Values estimated by a neural network for known or invented materials:

Calculations on amorphous Co78Si15Nb7 with ML-r²SCAN (remark: a learned potential made the glass) yield a formation energy of -0.04 eV/atom.
With ML-r2SCAN+U+rVV10, we obtain for RbSrPuCl6 [P-31c] a formation energy of -2.52 eV/atom.
Calculations on glassy B18Fe65Zr17 with ML-r²SCAN (remark: a learned potential made the glass) yield a density of 7.16 g/cm³.
Calculations on HfAlOxNy glass (Hf:Al = 66:34, O:N = 78:22) with ML-r2SCAN+rVV10 (remark: a learned potential made the glass) yield a Young's modulus of 162 GPa.
With ML-r²SCAN, we obtain for NbC on AlN(000-1) an interface energy of 1.35 J/m².
With ML-r²SCAN, we obtain for a (001)-oriented surface of monoclinic K2LiLaO3 [C2] an ionization energy of 2.06 eV.
With ML-r²SCAN, we obtain for a neutral O vacancy in CsNbTeO6 [Ima2] (O-rich) a formation energy of 2.32 eV.
Calculations on a (01-15)-oriented surface of rhombohedral BaSn7 [R-3m] with ML-r²SCAN yield a surface energy of 0.47 J/m2.
With ML-BEEF-vdW, on RPBE's structures, we obtain for a (001)-oriented surface of monoclinic Hf2Bi [C2/m] an adsorption energy of S by BEEF-vdW of -2.89 eV.
With ML-r²SCAN, we obtain for amorphous SiO2/HfO2 with a mixed-oxide dipole layer (75% U, 25% Sc) (remark: a learned potential made the glass; this method failed a lab check; the HfO2 is largely crystalline) a threshold shift of -0.176 V.
With ML-r²SCAN, we obtain for the (010) surface of MgGaAlAs2S [Pmn21] an ionization energy of 4.82 eV.
With ML-r²SCAN, we obtain for tetragonal Ba3Ta2MnB3P3Pt6 [I4mm] a shear modulus of 57 GPa.
With ML-r2SCAN+rVV10 with HSE06 band edges, we obtain for 1L palladium disulfide/bismuth (01-12) (remark: this method failed a lab check) an electron barrier of 0.46 eV.
With ML-r2SCAN+rVV10, we obtain for Ge25Sb8Se29Te38 glass (remark: a learned potential made the glass) a formation energy of -0.06 eV/atom.
Calculations on a dilute Co impurity in hexagonal zirconium (Zr) [P63/mmc] with ML-r²SCAN yield a heat of solution from its element of 1.00 eV.
Calculations on W(110) on ZrO2(001) (tetragonal zirconia structure) with ML-r2SCAN+rVV10 with HSE06 band edges yield an electron barrier of 1.37 eV.
Calculations on a film of cubic sodium chloride (100) on trigonal silica (01-11) with ML-r2SCAN+rVV10 (remark: this method failed a lab check) yield a work of separation of 0.70 J/m².
With ML-r2SCAN with HSE06 band edges, we obtain for an O dopant on a N site in triclinic K9Sb2N3 [P-1] (remark: further charges may be stable) a transition level above valence band (+1/0) of 0.91 eV.
With ML-r²SCAN, we obtain for a (001)-oriented surface of monoclinic BaSrLaBiS3O2 [C2/m] (from the bulk band edges) an ionization energy of 4.33 eV.
Calculations on the interface between PdCu3 and InAlAs2 (110) with ML-r²SCAN yield an interface energy of 0.64 J/m².
Calculations on As15Ge3Se29Te53 glass with ML-r2SCAN+rVV10 (remark: a learned potential made the glass) yield a Young's modulus of 17.2 GPa.
Calculations on C10H10Au6Br2O2U [P-1] with ML-r2SCAN+rVV10 yield a formation energy of -0.21 eV/atom.
With ML-r²SCAN, we obtain for the a-Al2O3/Sc3Ba interface (remark: a learned potential made the glass; this method failed a lab check) an effective work function of 3.22 eV.
With ML-r2SCAN+rVV10, we obtain for bilayer Pt2Te5 (remark: this method failed a lab check) a work of separation of 0.565 J/m².